Neural-network predictions for materials that may not exist:

VSi-terminated V$_{3}$Si(001) (A15 structure) with a Sb(0001) overlayer
functional: ML-r²SCAN+rVV10
remark: this method failed a lab check
interfacial work of adhesion (bounded above by 2γ of the metal): 0.60 J/m2

MgO(001) (rock salt structure) with a Cr(110) overlayer
functional: ML-r²SCAN+rVV10
remark: this method failed a lab check
interfacial work of adhesion (bounded above by 2γ of the metal): 0.88 J/m2

BaO-terminated BaZrO$_{3}$(001) (cubic perovskite structure) with a Zn(0001) overlayer
functional: ML-r²SCAN+rVV10
remark: this method failed a lab check
interfacial work of adhesion (bounded above by 2γ of the metal): 0.76 J/m2

Si-terminated V$_{3}$Si(111) (A15 structure) with an Ir(111) overlayer
functional: ML-r²SCAN+rVV10
remark: this method failed a lab check
interfacial work of adhesion (bounded above by 2γ of the metal): 4.97 J/m2

YSi(111) (CrB structure) with a CuAu(101) overlayer
functional: ML-r²SCAN+rVV10
remark: this method failed a lab check
interfacial work of adhesion (bounded above by 2γ of the metal): 2.41 J/m2

ZnWO$_{4}$(010) (wolframite structure) with a CuAu(101) overlayer
functional: ML-r²SCAN+rVV10
remark: this method failed a lab check
interfacial work of adhesion (bounded above by 2γ of the metal): 0.73 J/m2

Mo(110) on TiSi(210) (FeB structure)
functional: ML-r²SCAN+rVV10
remark: this method failed a lab check
interfacial work of adhesion (bounded above by 2γ of the metal): 4.22 J/m2

NiGe(210) (MnP structure) with a Cu$_{3}$Au(111) overlayer
functional: ML-r²SCAN+rVV10
remark: this method failed a lab check
interfacial work of adhesion (bounded above by 2γ of the metal): 2.39 J/m2

B$_{2}$O$_{3}$(01$\bar{1}$1) (trigonal boria structure) with a Ga(010) overlayer
functional: ML-r²SCAN+rVV10
remark: this method failed a lab check
interfacial work of adhesion (bounded above by 2γ of the metal): 0.235 J/m2

Tl(0001) on NaTaO3(001) (orthorhombic perovskite structure)
functional: ML-r²SCAN+rVV10
remark: this method failed a lab check
interfacial work of adhesion (bounded above by 2γ of the metal): 0.436 J/m2

Sn-terminated SrSnO$_{3}$(010) (orthorhombic perovskite structure) with a TiAl(101) overlayer
functional: ML-r²SCAN+rVV10
remark: this method failed a lab check
interfacial work of adhesion (bounded above by 2γ of the metal): 2.97 J/m2

Ca(111) on N-ended TaN(11−21) (ε-TaN structure)
functional: ML-r²SCAN+rVV10
remark: this method failed a lab check
interfacial work of adhesion (bounded above by 2γ of the metal): 1.09 J/m2